Machine-learning estimates, not calculations

wurtzite ZnO, nearest-neighbour configuration of the Be_Zn substitutional defect and substitutional Li on the Zn site / ML-predicted HSE06 / binding energy associated with Be_Zn(0) + Li_Zn(0) → Be_Zn–Li_Zn(0) 0.52 eV
beta-Si3N4, C on the N site paired with Sn substituting for Si / ML-estimated HSE06 / binding energy of the pair in charge state 0 0.16 eV
monoclinic ZrO2, Ga on Zr's site next to O on Zr's site / ML-estimated HSE06 / binding energy of the pair in charge state 0 0.75 eV
4H-SiC, Cl_C-N_C complex / ML-predicted HSE06 / binding energy for E_F pinned at mid-gap -0.94 eV
germanium, substitutional Bi on the Ge site paired with Fe at an interstitial site at nearest-neighbour distance / ML-estimated HSE06 / binding energy (positive if they attract) (Bi_Ge(+1) + Fe_i(+1) → Bi_Ge–Fe_i(+2)) -0.25 eV
orthorhombic hafnium(IV) oxide (space group Pca2_1), Sr atom occupying a Hf lattice site paired with vanadium in an interstitial position / ML-predicted HSE / binding energy (positive if they attract) (Sr_Hf(-2) + vanadium_i(-2) → Sr_Hf–vanadium_i(-4)) -0.11 eV
cubic GaAs, B on Ga's site next to Sr on Ga's site / ML-predicted HSE06 / binding energy of the complex formed via B_Ga(0) + Sr_Ga(-1) → B_Ga–Sr_Ga(-1) 0.34 eV
bixbyite In2O3 (space group Ia-3), complex of Al occupying one In site and the Nb_In substitutional defect at nearest-neighbour separation / ML-predicted HSE06 / charge-neutral pair binding energy 0.11 eV
theta-Al2O3, C_O-Cl_i complex / estimated HSE06 / pair binding energy at total charge +4 1.24 eV
α-quartz SiO2 (space group P3221), fluorine atom at an interstitial site next to a potassium interstitial / ML-HSE06 / fixed-charge binding energy (q = +1) 0.4 eV
indium monophosphide, pair made of an interstitial vanadium atom and an interstitial H atom / ML-HSE / E_b for neutral pair from neutral constituents (isolated defects minus complex) 1.19 eV
HfZrO4 (space group Pc), Be on Zr's site next to a vacancy of Zr, an ordered alloy / ML-predicted HSE06 / binding energy (positive if they attract) (Be_Zr(-1) + v_Zr(0) → Be_Zr–v_Zr(-1)) 1.44 eV
cubic CeO2, Ga occupying one Ce site in the first coordination shell of B on the Ce sublattice / ML-predicted HSE06 / binding energy (positive if they attract) (between neutral defects) 1.09 eV
β-Ga2O3, copper at a gallium site next to a Fe_Ga substitution / ML-estimated HSE06 / complex binding energy, Cu_Ga(-2) + Fe_Ga(0) → Cu_Ga–Fe_Ga(-2) 0.07 eV
bulk 2H-WS2, Se substituting for S next to the W vacancy / surrogate HSE06 / pair binding energy for a Fermi level at the valence band's top 0.19 eV
crystalline InGaZnO4, with Ga and Zn ordered in rows, first-neighbour pair formed by the Cd-on-In substitution and Ti on the Zn sublattice / ML-predicted HSE06 / neutral-state association energy 3.11 eV